Estimated by a model fitted to DFT

θ-aluminum oxide (space group No. 12), Al-vacancy-assisted migration of Al-site Sb, q = -1 by estimated DFT (r2SCAN) -> migration barrier 3.18 eV